Approximate values: calculated results with some random noise added.

Entry for interstitial vanadium diffusion in diamond-cubic germanium (+2 charge state, unpaired electrons: 3): approximate r2SCAN ΔEm for 3D migration = 0.9 eV.
In the case of vacancy-assisted diffusion of substitutional oxygen on fluorine sites in orthorhombic yttrium trifluoride (neutral), the energy at the top of the highest solute-atom jump from approximate r2SCAN is about 0.37 eV.
The ΔEm for 3D migration obtained with approximate r2SCAN for Cᵢ migration in diamond-cubic elemental silicon (neutral) is about 1.00 eV.
The predicted energy of segregation to the interface from within In₀.₅Ga₀.₅P for Cd in place of Ga or In at the interface of In0.5Ga0.5P on GaAs(001) (1.56×10¹⁴ per cm²), using approximate r2SCAN, is about -0.19 eV.
The approximate HSE06 prediction for the pair binding energy (isolated defects minus complex) for neutral pair from neutral constituents of the calcium–carbon complex (Ca_Ga–C_N) in wurtzite gallium(III) nitride (P6₃mc) is about 1.10 eV.
In this work, the ΔEm for 3D migration for Moᵢ migration in fluorite-type calcium difluoride (+2 charge state) (remark: r2SCAN's barrier changed by -0.50 eV from the smaller supercell to the larger, so it may not be converged in the cell's size; The program warned of excitonic_instability at the lowest form or on the highest hop, so an electronic state may not be the lowest; At the highest saddle the closed shell isn't the lowest electronic state; If the spin changes on the way, to 2 unpaired electrons, the barrier in r2SCAN in the smaller cell could be as low as 3.77 eV; If the spin changes on the way, to 4 unpaired electrons, the barrier in r2SCAN could be as low as 2.74 eV; If the spin changes on the way, to 4 unpaired electrons, the barrier in HSE06 could be as low as 2.74 eV) at the approximate HSE06 level is 3.9 eV.
If approximate r2SCAN+rVV10 with HSE06 band edges is used for monolayer HgI₂ stacked on monolayer GeI₂, the resulting conduction band offset (HgI₂ relative to GeI₂) is -0.08 eV.
Property: acceptor level (0/-) above Ev; system: fluorine incorporated on the sulfur sublattice (F_S) in 2H-molybdenum(IV) sulfide (P6₃/mmc); approximate HSE06 value: 1.25 eV.
When 3C-SiC(001) contacted by Gd (remark: this method failed its lab check; 4f levels left out) is treated with approximate r2SCAN with HSE06 band edges, the hole barrier height is about 1.60 eV.
For the yttrium–gallium complex (Y_Zr–Ga_Zr) in monoclinic zirconium oxide (remark: the host may rearrange around Ga_Zr–Y_Zr(0)), the pair binding energy (isolated defects minus complex) for neutral pair from neutral constituents at the approximate HSE06 level of theory is about 1.1 eV.
The short answer is that the approximate HSE06 pair binding energy (isolated defects minus complex) for Fermi level in the middle of the gap for the phosphorus–fluorine complex (P_N–F_N) in α-gallium(III) nitride is about -0.4 eV.
The electron barrier height obtained with approximate r2SCAN with HSE06 band edges for Ge(110) contacted by NbPd₃ (remark: this method failed its lab check) is about 0.9 eV.
